| crystal | space group | case | functional | remark | result |
|---|---|---|---|---|---|
| Cs2LiAlAs2 | Ibam | - | ML-r2SCAN+rVV10 | without LO-TO splitting | highest-frequency Γ mode without LO–TO splitting 364 cm⁻¹ |
| BiTaO4 | P63 | - | ML-r2SCAN | - | ion-clamped dielectric constant (r²SCAN) 5.14 |
| interface of In0.625Al0.25Ga0.125As0.4375Sb0.5625 with AlSb, (001) orientation, at the in-plane lattice constant of InP | - | - | ML-HSE06 with spin–orbit coupling | this method failed a lab check | barrier height for holes going from In0.625Al0.25Ga0.125As0.4375Sb0.5625 to AlSb 0.12 eV |
| crystalline AlW/a-Al2O3 interface, with 7 O/nm² at the interface | - | - | ML-r2SCAN | a learned potential made the glass; this method failed a lab check | Φm,eff 4.05 eV |
| monolayer BiOI on VTe2 | - | - | ML-r2SCAN+rVV10 with HSE06 band edges | this method failed a lab check | n-type barrier height 0.05 eV |
| Fr2KVF6 | Fm-3m | - | ML-HSE06 | - | estimated band gap Eg 3.68 eV |
| (100) C8SeS7Cl16O8 surface | F-43m | - | ML-r2SCAN | - | valence band maximum below the vacuum level 6.51 eV |
| Zr2IrSnO8 | P2 | - | ML-r2SCAN | - | effective mass of holes 5.8 m0 |
| BaIr6Hf12 | P-3c1 | - | ML-r2SCAN | - | formation energy from the elements -0.71 eV per atom |
| Ca3Au4Al2 | C2/m | - | ML-r2SCAN | - | elastic shear modulus 22.8 GPa |
| Cs2TeO2F4 | C2/m | - | ML-HSE06 | - | estimated band gap Eg 5.04 eV |
| a-H27W73 (1.820 g/cc) | - | - | ML-r2SCAN+rVV10 | a learned potential made the glass | energy of formation from the elements 0.40 eV per atom |
| LiC2O2 | C2/m | Cl atom occupying an O lattice site | ML-HSE06 | further charges may be stable | (0/-) defect level above the top of the valence band 3.04 eV |
| RbAu2PO4 | Pmma | - | ML-r2SCAN | - | conduction-band effective mass 0.64 m0 |
| Na2Ge | P4/nmm | - | ML-r2SCAN | - | elastic shear modulus 10.7 GPa |
| chalcopyrite ZnSiSb2 | - | Sb monovacancy | ML-DD-RSH-CAM | further charges may be stable | (0/-) defect level above the top of the valence band 0.21 eV |
| Co(0001)/B-type pentoxide-structured Ta2O5(110) interface | - | - | ML-r2SCAN+rVV10 with HSE06 band edges | - | n-type barrier height 1.75 eV |
| a-Al28As6Sb31Te35 | - | - | ML-r2SCAN+rVV10 | a learned potential made the glass | mass density (ρ) 5.19 g/cm3 |
| Mn3Al/a-HfO2 interface | - | - | ML-r2SCAN | a learned potential made the glass; this method failed a lab check | Φm,eff 3.74 eV |
| a-Ge26Se60Te14 | - | - | ML-r2SCAN+D3 | a learned potential made the glass | form. energy -0.12 eV per atom |
| MgZnTe2 | P-4m2 | Li atom occupying a Zn lattice site | ML-r2SCAN+rVV10 with HSE06 band edges | further charges may be stable | (0/-) defect level above the top of the valence band 0.23 eV |
| orthorhombic BaI2(001) covered by cubic KH(100) | - | - | ML-r2SCAN+rVV10 | this method failed a lab check | W_sep 0.29 J/m2 |
| monolayer MoSi2N4 on Td-MoTe2 | - | - | ML-r2SCAN+rVV10 with HSE06 band edges | this method failed a lab check | n-type barrier height 1.03 eV |
| Ca(001) on K-ended KMgF3(001) (cubic perovskite structure) | - | - | ML-r2SCAN+rVV10 with HSE06 band edges | - | n-type barrier height 1.96 eV |